Surrogate-model predictions

| Crystal | Space group | Case | Theory | Remark | Result |
|---|---|---|---|---|---|
| zinc-blende GaP | - | nearest-neighbor pair of interstitial fluorine and arsenic substituting for phosphorus | ML-estimated HSE06 | - | complex binding energy for total charge +1 0.13 eV |
| zinc-blende ZnTe | - | interstitial Sb in charge state +1 | surrogate HSE06 | - | energy barrier for diffusion (excluding formation) 0.66 eV |
| rhombohedral LaAlO3 | - | complex of a Cd_La substitution and Si substituting for Al | ML-predicted HSE06 | - | fixed-charge binding energy for Cd_La(-1) + Si_Al(+1) → Cd_La–Si_Al(0) 0.28 eV |
| monoclinic HfO$_2$ | P2$_1$/c, monoclinic | potassium interstitial complexed with a vanadium interstitial | estimated HSE06 | shallow levels aren't counted | (2+/+) double donor level above the valence band 3.78 eV |
| wurtzite AlN | - | complex of a Be atom occupying an Al site and an Al_i interstitial | ML-predicted HSE06 | - | binding energy at E_F = mid-gap 3.8 eV |
| InGaAs2 | - | interstitial Mn atoms carrying total charge +1, ordered zinc-blende | ML-estimated HSE06 | - | long-range migration barrier 0.43 eV |
| β-Ga2O3 | - | Cd_Ga–V_Ga pair with charge -4 | ML-HSE06 | - | migration barrier 2.04 eV |
| zinc-blende AlAs | - | Zn on interstitial sites in charge state 0 | surrogate r2SCAN | - | migration energy 0.85 eV |
| zircon, ZrSiO4 | - | In replacing a Si atom paired with La substituting for Si | surrogate HSE06 | - | binding energy (positive if they attract) (In_Si(-1) + La_Si(-1) → In_Si–La_Si(-2)) -0.34 eV |
| 4H-SiC | - | Si-site Sn with an adjacent Si vacancy, q = +1 | ML-estimated r2SCAN | - | migration barrier 6.4 eV |
| wurtzite ZnO | - | Lu on Zn's site next to Ta on Zn's site | ML-predicted HSE06 | shallow levels aren't counted | position of the +4/+3 level above the VBM 1.31 eV |
| rhombohedral LiTaO3 | - | interstitial Sn with charge 0 | estimated HSE06 | - | diffusion barrier 0.88 eV |
| antiferrodistortive SrTiO3 | - | Fe on Sr's site next to a vacancy of Ti | estimated HSE06 | - | binding energy (attraction positive) for Fe_Sr(+1) + v_Ti(0) → Fe_Sr–v_Ti(+1) 0.24 eV |
| ZB GaAs | - | N_As-Ti_Ga complex | estimated HSE06 | - | complex binding energy with E_F at the conduction band's bottom 0.34 eV |
| hexagonal La2O3 | P-3m1 | F on the O sublattice next to the Nb_La substitutional defect | estimated HSE06 | - | reaction energy gain for F_O(-1) + Nb_La(-2) → F_O–Nb_La(-3) 0.46 eV |
| wurtzite GaN | - | F atom occupying a N site next to a Ga_i interstitial | surrogate HSE06 | - | pair binding energy at total charge +3 0.29 eV |
| cubic Y2O3 | Ia-3 | P on O's site next to Si on Y's site | ML-predicted HSE06 | shallow levels aren't counted | E(+6/+4) − E_VBM 1.57 eV |
| diamond cubic Si | Fd-3m | Fe_i-Ni_i pair | ML-estimated HSE06 | - | association energy for Fe_i(0) + Ni_i(0) → Fe_i–Ni_i(0) 0.18 eV |
| rutile GeO2 | - | substitutional Ga on the Ge sublattice paired with Sr in place of one Ge atom | estimated HSE06 | - | binding energy of the complex formed via Ga_Ge(-1) + Sr_Ge(-2) → Ga_Ge–Sr_Ge(-3) -0.78 eV |
| wurtzite BeO | P63mc | Ti occupying one Be site next to the O vacancy | ML-predicted HSE06 | shallow levels aren't counted | transition level above valence band (-2/-3) 8.74 eV |
| crystalline InGaZnO4, with Ga and Zn ordered in rows | - | Ti on In's site next to W on In's site | surrogate HSE06 | shallow levels aren't counted | energy of the +4/+3 transition above the valence band top 1.87 eV |
| zinc-blende GaSb | - | Ta_Ga substitution beside substitutional Ta on the Ga sublattice | surrogate HSE06 | - | binding energy (attraction positive) for Ta_Ga(0) + Ta_Ga(0) → Ta_Ga–Ta_Ga(0) 0.12 eV |
| HfZrO4 | Pc | Ga substituting for Zr next to Se substituting for O, an ordered alloy | ML-HSE06 | shallow levels aren't counted | CBM-referenced depth of ε(-1/-3) 0.19 eV |
| molybdenite (MoS2) | P63/mmc | Na in place of one Mo atom next to a F interstitial | ML-predicted HSE06 | shallow levels aren't counted | -2/-3 level, VBM-referenced 1.26 eV |